ML-r2SCAN gives AlNi2PO7 [C2/m, #12] an incompressibility of 168 GPa.
ML-r2SCAN predicts that SrCo2Ni3 [Pmma, #51] has an incompressibility of 105 GPa.
ML-r2SCAN predicts that Gd4Si3S12 [P21/c, #14] has an incompressibility of 55 GPa.
ML-r2SCAN+U+rVV10 predicts that Rb6Fe2O5 [C2/m, #12] has an incompressibility of 35.3 GPa.
ML-r2SCAN+U gives CoSeO4·H2O [C2/c, #15] an incompressibility of 51.2 GPa.
ML-r2SCAN+rVV10 predicts that Ge10H18AgN3O6 [P-1] has an incompressibility of 15.5 GPa.
ML-r2SCAN+rVV10 predicts that Ga2AlS4 [P63/mmc, #194] has an incompressibility of 39.5 GPa.
ML-r2SCAN predicts that PdHf8As4Te8 [R-3m, #166] has an incompressibility of 51.0 GPa.
ML-r2SCAN gives Ir4Co5 [I4/mmm, #139] an incompressibility of 256 GPa.
ML-r2SCAN+U predicts that Ti2GeTc3O12 [I41md, #109] has an incompressibility of 246 GPa.
ML-r2SCAN predicts that Ca6SrAl [I4/mmm, #139] has an incompressibility of 19.4 GPa.
ML-r2SCAN gives Y4RhPd2 [R-3m] an incompressibility of 81 GPa.
ML-r2SCAN+rVV10 predicts that InC4N10H10Cl2 [P-1, #2] has an incompressibility of 20.3 GPa.
ML-r2SCAN gives Pt4InBi2Zr [P-6m2] an incompressibility of 138 GPa.
ML-r2SCAN predicts that Ba4Ni2O7 [Cmmm] has an incompressibility of 94 GPa.
ML-r2SCAN+rVV10 predicts that Ir3OsP3Te3Se2 [R3, #146] has an incompressibility of 174 GPa.
ML-r2SCAN gives Mg2Rh3Te [P-3m1, #164] an incompressibility of 138 GPa.
ML-r2SCAN predicts that NaCa3GeSe3 [Cm, #8] has an incompressibility of 40.0 GPa.
ML-r2SCAN+rVV10 gives CaYLiS3 [P21/m, #11] an incompressibility of 57 GPa.
ML-r2SCAN predicts that O3Bi5In [P31m, #157] has an incompressibility of 32.9 GPa.
ML-r2SCAN gives Pd48ScP15 [Cm, #8] an incompressibility of 164 GPa.
ML-r2SCAN predicts that Bi(IO3)(SeO4) [P21/c, #14] has an incompressibility of 42.9 GPa.
ML-r2SCAN predicts that Mg13Ga3 [Amm2] has an incompressibility of 43.7 GPa.
ML-r2SCAN gives Ti3Ni2Pd [P4/mmm, #123] an incompressibility of 165 GPa.